Predictions of a model fitted to DFT for materials that may not exist.

a-SbTeSe (atomic ratio Sb:Te:Se = 61:17:22)
functional: ML-r²SCAN+rVV10
remark: a learned potential made the glass
material density: 5.84 g/cm³

a-SiO₂–NiPd interface
functional: ML-r²SCAN
remark: a learned potential made the glass; this method failed a lab check
metal gate effective work function: 4.60 eV